Calculated results with some random noise added

1. bixbyite Y2O3, diffusing Sn interstitials [0]: approximate r2SCAN (remark: The lowest form's or the saddle's largest moves, in the smaller cell and then in HSE06, add up to over 0.8 Å, so HSE06's value is less sure) migration barrier (in all three dimensions) 1.36 eV
2. BN (P63/mmc), Pd_int carrying total charge 0, hexagonal: approximate HSE06 rate-limiting migration barrier (within the (0 0 1) plane) 0.71 eV
3. zinc-blende AlAs, diffusing Sn interstitials carrying total charge 0: approximate HSE06 migration barrier (in all three dimensions) 0.48 eV
4. ZrO2 (P21/c), mobile interstitial Ti [+2], monoclinic: approximate r2SCAN (remark: If the spin changes on the way, to 2 unpaired electrons, the barrier in HSE06 could be as low as 2.35 eV) migration barrier (along [1 0 1]) 3.01 eV
5. diamond, Co atom at an interstitial site in the +1 charge state, unpaired electrons: 2: approximate HSE06 rate-limiting migration barrier (in all three dimensions) 0.84 eV
6. InGaZnO4 (P2/m), Mn(i) with charge +3, ordered crystalline, unpaired electrons: 4: approximate r2SCAN (remark: In r2SCAN a form with the displaced host atom further from the guest, or the host further rearranged, lies up to 0.1 eV below the lowest compact form) migration energy (along [0 1 0]) 0.92 eV
7. θ-Al2O3, -2 state of vacancy-assisted Si on Al sites (with V_Al): approximate r2SCAN migration barrier (along [0 1 0]) 3.33 eV
8. ZnSe (F-43m), mobile interstitial Be, q = +2, zinc-blende: approximate r2SCAN energy barrier for diffusion (excluding formation) (in all three dimensions) 1.38 eV
9. CdTe (F-43m), interstitial Mn diffusion, zinc-blende, charge +2, unpaired electrons: 5: approximate r2SCAN (remark: The lowest form's or the saddle's largest moves, in the smaller cell and then in HSE06, add up to over 0.8 Å, so HSE06's value is less sure) migration barrier (in all three dimensions) 0.31 eV
10. MgO (Fm-3m), +2 state of Be on interstitial sites, rock-salt: approximate r2SCAN activation energy for migration (in all three dimensions) 2.04 eV
11. Ta (Im-3m), Mg substituting Ta and migrating via a Ta vacancy, bcc: approximate r2SCAN migration barrier (in all three dimensions) 0.88 eV
12. Co, vacancy-mediated Cu_Co (V_Co partner), hcp: approximate r2SCAN rate-limiting migration barrier (in all three dimensions) 0.9 eV
13. In2O3 (Ia-3), interstitial Au atoms in charge state +1, bixbyite: approximate HSE06 migration energy (in all three dimensions) 0.6 eV
14. fcc Au, W_Au bound to a nearest-neighbour Au vacancy: approximate r2SCAN rate-limiting migration barrier (in all three dimensions) 1.24 eV
15. zinc-blende GaSb, S_int^0: approximate r2SCAN (remark: The final single points moved r2SCAN's barrier by -0.23 eV, so it depends on the k-points, or on which electronic state a run finds) migration barrier (in all three dimensions) 0.45 eV
16. GeO2 (P3121), Ti_i carrying total charge +4, α-quartz: approximate r2SCAN long-range migration barrier (along [0 0 1]) 1.73 eV
17. SiGe (F-43m), mobile interstitial Zr, q = +1, ordered zinc-blende, unpaired electrons: 3: approximate r2SCAN (remark: If the spin changes on the way, to 1 unpaired electrons, the barrier in r2SCAN could be as low as 1.99 eV; If the spin changes on the way, to 1 unpaired electrons, the barrier in HSE06 could be as low as 2.05 eV) migration enthalpy (in all three dimensions) 1.9 eV
18. zinc-blende ZnS, Be on Zn moving with a neighbouring V_Zn [-2]: approximate r2SCAN hopping barrier for long-range diffusion (in all three dimensions) 1.71 eV
19. rhombohedral LaAlO3, H interstitial in charge state +1: approximate r2SCAN migration energy (in all three dimensions) 0.42 eV
20. LiTaO3 (R3c), W migration by the interstitial mechanism, rhombohedral, charge +6: approximate HSE06 (remark: In r2SCAN a form with the displaced host atom further from the guest, or the host further rearranged, lies up to 0.2 eV below the lowest compact form; In r2SCAN the search met a form with two or more host atoms on other elements' sites, 3.4 eV under the path's top; The lowest form's or the saddle's largest moves, in the smaller cell and then in HSE06, add up to over 0.8 Å, so HSE06's value is less sure) migration enthalpy (in all three dimensions) 4.38 eV
21. HfO2 (P21/c), migration of interstitial In, monoclinic, charge +1: approximate r2SCAN long-range migration barrier (within the (1 0 0) plane) 1.79 eV
22. Ga2O3, +6 state of W on interstitial sites, β-phase: approximate r2SCAN (remark: r2SCAN's barrier changed by +0.30 eV from the smaller supercell to the larger, so it may not be converged in the cell's size; The r2SCAN search in 90 sites also met a path whose top is at only about 1.7 eV) migration barrier (along [0 1 0]) 2.4 eV